Surrogate-model predictions

Q: What does surrogate r2SCAN+rVV10 give for LuRh₂ (110)/HfB₁₂ (110)?
A: The work of separation is 5.3 J/m².

Q: What does surrogate r2SCAN+rVV10 give for cubic HfO₂ (111)/Rb₂Te (110)?
A: The work of separation is 0.5 J/m².